According to ML-r2SCAN, LiY2Mg2AlB12 (space group Pmc21) has a bulk modulus K of 162 GPa.
At the ML-r2SCAN level, paired Co-on-Nb and Nb-on-Co antisites in NbCo7 (space group Fm-3m) (charge: 0) shows an E_f (close antisite pair) of -0.22 eV.
According to ML-r2SCAN+rVV10 with HSE06 band edges, an interstitial H atom (H_i) in Se (space group P3_121) (defect formation energy minimized over growth conditions) (remark: further charges may be stable) has a defect formation energy with EF halfway between the VBM and CBM of 1.63 eV.
According to ML-r2SCAN+rVV10, ordered LiIn1.75Al0.25GeP (space group I4/mmm) has a bulk modulus K of 59 GPa.
At the ML-r2SCAN level, a neutral Ti monovacancy (V_Ti) in Ti3Nb18In5Pd8 (space group Pm-3) (titanium-rich environment) shows an E_form of 2.70 eV.
According to ML-r2SCAN+rVV10 with HSE06 band edges, V3Sn(111)/GeSb2Te4(0001) (remark: this method failed a lab check) has an electron barrier height of 0.11 eV.
At the ML-HSE06 level, a W atom occupying a Ta lattice site (W_Ta) in hexagonal perovskite Ba5Ta4O15 (remark: further charges may be stable) shows a trap level Et − Ev (+1/0) of 3.79 eV.
According to ML-r2SCAN+rVV10, a film of RbF(100) on NaInS2(10-11) (remark: this method failed a lab check) has an interfacial work of separation of 0.29 J m-2.
At the ML-r2SCAN with HSE06's shift level, Ga16.9La11.4Hf11O52.7N7.9 glass (remark: a learned potential made the glass; this method failed a lab check) shows a predicted optical band gap (Tauc) of 4.04 eV.
At the ML-r2SCAN+rVV10 level, Te-As-Ge glass (25 at.% As and 9 at.% Ge, balance Te) (remark: a learned potential made the glass) shows a mass density (ρ) of 5.39 g cm⁻³.
According to ML-r2SCAN, La2PtSn4 (space group Amm2) has a bulk modulus K of 69 GPa.
According to ML-HSE06, an In monovacancy (V_In) in CuInO4 (space group C2/m) (remark: further charges may be stable) has a trap level Et − Ev (+1/0) of 0.70 eV.
At the ML-r2SCAN with HSE06's shift level, Al32.7Hf6.1Zr4.8O27.6N28.8 glass (remark: a learned potential made the glass; this method failed a lab check) shows a predicted optical band gap (Tauc) of 3.81 eV.
At the ML-r2SCAN level, the Mo3NiGd3 (130) surface (space group Cmcm) shows a ΔE_H2O* (r2SCAN) of -0.88 eV.
At the ML-HSE06+SOC level, the In0.3125Ga0.6875As0.25Sb0.75/In0.9375Al0.0625As0.6875P0.3125 heterojunction, (110) orientation, at the in-plane lattice constant of AlSb (remark: this method failed a lab check) shows a barrier height for holes going from In0.3125Ga0.6875As0.25Sb0.75 to In0.9375Al0.0625As0.6875P0.3125 of 0.56 eV.
At the ML-r2SCAN+rVV10 level, the Ta(110)/WSi-ended W5Si3(110) interface (remark: this method failed a lab check) shows an interfacial work of separation of 5.03 J m-2.